All values below are estimates from a machine-learned model of what the named method would give, not calculations or measurements. Some random noise has been added.

Note on a substitutional Se impurity at the C site adjacent to a substitutional Br impurity at the C site in 4H-carborundum: E_b (neutral pair from neutral constituents, positive = bound) with ML-estimated HSE is -0.46 eV.
The ML-estimated HSE data give the binding energy (neutral pair from neutral constituents, > 0 is attractive) for Si on Te's site next to interstitial vanadium in ZnTe (F-43m) as 3.0 eV.
For a system consisting of the Te_O–Bi_Hf center in ordered Hf0.5Zr0.5O2 (Pc, no. 7, alloy with ordered site occupancy), the ML-estimated HSE binding energy of the complex (positive = bound) for neutral defects is about 1.0 eV.
Note that the ML-estimated HSE binding energy (positive if they attract) (between neutral defects) for the complex formed by a silicon-for-fluorine substitution and a fluorine monovacancy in cubic CaF$_{2}$ is 2.1 eV.
